Calculated results with some random noise added

compound & case & method & remark & -1/-3 thermodynamic level (from VBM) [eV] \\
\hline
monoclinic HfO2 & complex of silicon in place of one hafnium atom and a nitrogen atom at an interstitial site & approximate HSE06 & the host may rearrange around Si_Hf–N_i(-3) & 3.68 \\